Estimates, from a fitted model

For each compound: ML-estimated zero-frequency dielectric constant; ML-estimated average volume per atom [Å^3]; ML-estimated highest optical mode frequency [THz]; ML-estimated Young modulus [GPa]; ML-estimated melting point T_m [kelvins]
AsPO₃ | 6.9 15.13 33 31.9 600
Li₀.₉₆Cr₀.₁Sn₁.₉O₄ | 12.0 12.00 23 136 1600
Nd₂Cs₂As₂O₉ | 11.6 17.53 26 77 1600
Ba2In0.1Fe0.9NbLa0.036O6.054 | 43.3 13.53 23 205 2100
LiCO | 5.5 10.17 53 59 900
ErHfMoO₆ | 21.1 12.25 25 177 2000
ErScO₃ | 23.4 12.17 20 230 2400
La6ScN3O6 | 36.1 16.35 19 157 2000
monoclinic SrSiSnO₅ (C2/c) | 14.8 12.91 30 140 1900
CsNb₂O₇Sm | 59 15.12 28 130 1700
hexagonal BaSiCoS₄ (P6₃) | 10.3 23.1 17 55 1400
Li2Mg3CN4 | 8.5 12.14 57 80 1500
Ca0.85Ba0.15Cu3Ti4O12 | 119 10.16 23 265 1800
AlSi | 22.3 18.38 12 117 960
LaBr₃O₉ | 8.8 15.74 26 46.5 720
ordered Ba₀.₅Sr₀.₅WO₄ | 9.5 15.23 28 81 1700
AlCoS₂ | 16.0 16.15 13 110 1400
ScZn₂NbO₆ | 22.7 11.24 23 194 1900
Cr₃Ag₅F₁₄ | 8.8 13.35 18 42.9 910
Ba0.62Sr0.38TiO3 | 594 12.46 20 209 1900
orthorhombic NdSnTaO₆ (Pnma) | 23.9 13.22 24 199 2100
Li₄V₀.₂₅Ta₀.₇₅N₃ | 14.0 10.41 26 128 1400
ordered Sr₀.₅Ca₀.₅ICl | 8.0 33.3 6.9 30.2 910
CaO6Br2 | 6.8 15.42 25 44.0 730